Estimated by a model fitted to DFT

1. Ir₄Si₅(101̄) deposited on zirconium disulfide (0001): ML-predicted r2SCAN+rVV10 (remark: this method failed a lab check: work of separation) separation work 0.91 J m⁻²
2. AuSn(0001) deposited on rhodium(111): ML-predicted r2SCAN+rVV10 separation work 2.87 J m⁻²
3. yttrium monosilicide (111) deposited on AuZn(110): ML-predicted r2SCAN+rVV10 separation work 2.15 J m⁻²
4. pentatantalum trisilicide (101) deposited on tetragonal molybdenum dioxide (101): ML-predicted r2SCAN+rVV10 separation work 3.57 J m⁻²
5. HoRh(111) deposited on Sr₃Sn₂O₇(100): ML-predicted r2SCAN+rVV10 (remark: this method failed a lab check: work of separation) separation work 1.58 J m⁻²
6. tantalum trisulfide (101̄) deposited on lutetium pyrosilicate (110): ML-predicted r2SCAN+rVV10 (remark: this method failed a lab check: work of separation) separation work 0.38 J m⁻²
7. molybdenum mononitride (112̄0) deposited on Sr₂Ru₃O₁₀(100): ML-predicted r2SCAN+rVV10 separation work 2.68 J m⁻²
8. cobalt monosilicide (111) deposited on NaScO₂(0001): ML-predicted r2SCAN+rVV10 (remark: this method failed a lab check: work of separation) separation work 0.92 J m⁻²
9. yttrium diboride (101̄0) deposited on tetragonal barium titanate (210): ML-predicted r2SCAN+rVV10 (remark: this method failed a lab check: work of separation) separation work 3.05 J m⁻²
10. Sc₄C₃(110) deposited on Gd₃NbO₇(100): ML-predicted r2SCAN+rVV10 separation work 3.28 J m⁻²
11. La₂BiO₂(103) deposited on zirconium trisulfide (001): ML-predicted r2SCAN+rVV10 (remark: this method failed a lab check: work of separation) separation work 0.71 J m⁻²
12. titanium hydride (101) deposited on aluminum niobate (001): ML-predicted r2SCAN+rVV10 (remark: this method failed a lab check: work of separation) separation work 1.1 J m⁻²
13. magnesium(101̄0) deposited on pentamolybdenum trisilicide (101): ML-predicted r2SCAN+rVV10 separation work 2.47 J m⁻²
14. hexagonal carbon(0001) deposited on titanium digermanide (111): ML-predicted r2SCAN+rVV10 separation work 0.43 J m⁻²
15. Pm-3m PrCd(100) on P-6m2 NbN(10-10): ML-predicted r2SCAN+rVV10 separation work 2.73 J m⁻²
16. tantalum nitride (112̄0) (P6̄m2) deposited on TiAlN₂(001) [rock salt (100)]: ML-predicted r2SCAN+rVV10 separation work 3.72 J m⁻²
17. Nb₅Se₄(110) deposited on hexagonal cadmium sulfide (101̄0): ML-predicted r2SCAN+rVV10 (remark: this method failed a lab check: work of separation) separation work 0.95 J m⁻²
18. bcc tungsten(100) deposited on HoHg(111): ML-predicted r2SCAN+rVV10 separation work 3.47 J m⁻²
19. TmNiSb(100) deposited on calcium telluride (100): ML-predicted r2SCAN+rVV10 separation work 1.45 J m⁻²
20. CuPd(110) on V-ended V2AlC(0001) (211 MAX structure): ML-predicted r2SCAN+rVV10 (remark: this method has passed no lab check, and failed one on pairs that react) ideal work of separation (W_sep) 4.7 J m⁻²
21. molybdenum(110) deposited on rhodium silicide (110): ML-predicted r2SCAN+rVV10 separation work 4.07 J m⁻²
22. Fm-3m Li3Sb(111) on P42/mnm SnO2(100): ML-predicted r2SCAN+rVV10 separation work 1.31 J m⁻²
23. pentatungsten trisilicide (110) deposited on Mo₃Ga(110): ML-predicted r2SCAN+rVV10 separation work 5.3 J m⁻²
24. Im-3m Ta(110) on Pm-3m ScRh3(111): ML-predicted r2SCAN+rVV10 separation work 5.13 J m⁻²